{"compound": "Sr2Sb2O2Te3", "space_group": "C2/m", "system": "neutral Sr vacancy, Sr-rich", "method": "ML-r2SCAN+rVV10", "formation energy [eV]": 5.67}
{"compound": "titanium monosilicide", "space_group": "Pnma, No. 62", "system": "neutral V_{Si}, Si-rich", "method": "ML-DFT-r2SCAN", "formation energy [eV]": 2.77}
{"compound": "Tl6Ge7Te2Se2S9", "space_group": "P-1", "system": "neutral S vacancy, S-rich", "method": "ML-DFT-HSE06", "formation energy [eV]": 1.66}
{"compound": "Zr3BiN", "space_group": "Cmcm", "system": "neutral N vacancy, N-rich", "method": "ML-DFT-r2SCAN", "formation energy [eV]": 3.90}
{"compound": "TaS2", "space_group": "R3m", "system": "neutral Ta vacancy, Ta-rich", "method": "ML-r2SCAN+rVV10", "formation energy [eV]": 5.77}
{"compound": "niobium arsenide", "space_group": "P-6m2, No. 187", "system": "neutral V_{Nb}, Nb-rich", "method": "ML-DFT-r2SCAN", "formation energy [eV]": 3.92}
{"compound": "Ti2CdN", "space_group": "R-3m", "system": "neutral Cd vacancy, Cd-rich", "method": "ML-DFT-r2SCAN", "formation energy [eV]": 1.80}
{"compound": "Ho3Fe2Ge9", "space_group": "Immm, No. 71", "system": "neutral V_{Ho}, Ho-rich", "method": "ML-DFT-r2SCAN", "formation energy [eV]": 3.27}